Surrogate-model predictions

orthorhombic yttrium fluoride (space group Pnma), Sb interstitial migration, q = +3 | ML-estimated r2SCAN | migration barrier 1.73 eV
garnet YAG (space group Ia-3d), Pd interstitial migration, q = 0 | ML-r2SCAN | migration barrier 0.58 eV